# Machine-learning estimates for materials that may not exist (not first-principles results)

According to ML-r2SCAN, PtGaInLa3 (P-3m1, trigonal) has a Drude plasma frequency of 3.14 eV.
According to ML-r2SCAN, PdNiY2C (P4/mmm, tetragonal) has a Drude plasma frequency of 4.01 eV.
At the ML-r2SCAN level, La2Sr5 (C2/m) shows a Drude plasma frequency of 1.37 eV.
According to ML-r2SCAN, Cu6In6La (Immm, orthorhombic) has a Drude plasma frequency of 5.08 eV.
According to ML-r2SCAN, InMg2Sr8 (Imm2, orthorhombic) has a Drude plasma frequency of 1.72 eV.
At the ML-r2SCAN level, La4PdAg2 (C2/m) shows a Drude plasma frequency of 2.66 eV.
At the ML-r2SCAN+rVV10 level, HgBiSb (R3m) shows a Drude plasma frequency of 2.90 eV.
At the ML-r2SCAN+rVV10 level, Sr2Hf3Te6 (C2/m) shows a Drude plasma frequency of 2.79 eV.
At the ML-r2SCAN level, ZnRuY3 (Fmmm, orthorhombic) shows a Drude plasma frequency of 2.74 eV.
According to ML-r2SCAN+rVV10, from the Fermi surface, Li5W4H (P63/mmc) has an average plasma frequency ω_p of 4.11 eV.
At the ML-r2SCAN level, Os2Co15U3Ce (Cm, monoclinic) shows a Drude plasma frequency of 1.94 eV.
According to ML-r2SCAN, La6Y12Si4Mo3 (Pnma, orthorhombic) has a Drude plasma frequency of 1.17 eV.
According to ML-r2SCAN, La6As5Se (C2/m, monoclinic) has a Drude plasma frequency of 2.83 eV.
According to ML-r2SCAN, Cu18Zn4YLa (I41/amd, tetragonal) has a Drude plasma frequency of 3.94 eV.
At the ML-r2SCAN level, Sn3PdY (Cmmm, orthorhombic) shows a Drude plasma frequency of 3.80 eV.
According to ML-r2SCAN, La7GaNi7As8 (P-6m2) has a Drude plasma frequency of 2.28 eV.
According to ML-r2SCAN, GaPt4Co4 (I4/mmm, tetragonal) has a Drude plasma frequency of 5.27 eV.
At the ML-r2SCAN level, Ti3N5 (I4/m, tetragonal) shows a Drude plasma frequency of 3.01 eV.
According to ML-r2SCAN, CuYGe (Pnma, orthorhombic) has a Drude plasma frequency of 2.11 eV.
At the ML-r2SCAN level, Mn4Al11Ge5 (R-3m) shows a Drude plasma frequency of 1.96 eV.
According to ML-r2SCAN, Tb6In8Sb4Pd3 (P4/mmm, tetragonal) has a Drude plasma frequency of 3.30 eV.
At the ML-r2SCAN level, Y4Rh3Au (P4/mmm) shows a Drude plasma frequency of 5.03 eV.
According to ML-r2SCAN, Ir4HfY3 (P4/mmm, tetragonal) has a Drude plasma frequency of 4.63 eV.
At the ML-r2SCAN level, Ca2Hf3B6P7Ir21 (P4mm, tetragonal) shows a Drude plasma frequency of 3.13 eV.
At the ML-r2SCAN level, CuPtPdNi (I-4m2, tetragonal) shows a Drude plasma frequency of 5.62 eV.
At the ML-r2SCAN level, CuPd3Y4 (Pmm2, orthorhombic) shows a Drude plasma frequency of 4.04 eV.
According to ML-r2SCAN, Pt8Pd2Re5Mn5 (P4/mmm, tetragonal) has a Drude plasma frequency of 3.18 eV.
At the ML-r2SCAN level, Ba6Sr4La4Cu2Ag (I4/mmm) shows a Drude plasma frequency of 1.69 eV.
According to ML-r2SCAN, HfMg14Sb (Amm2, orthorhombic) has a Drude plasma frequency of 3.84 eV.
According to ML-r2SCAN, In3Ir2Ti2Y (Cm, monoclinic) has a Drude plasma frequency of 2.64 eV.
At the ML-r2SCAN level, Ru4WSc2Lu (Fd-3m, cubic) shows a Drude plasma frequency of 4.62 eV.
At the ML-r2SCAN level, ZnMo5Nb6 (Immm, orthorhombic) shows a Drude plasma frequency of 4.40 eV.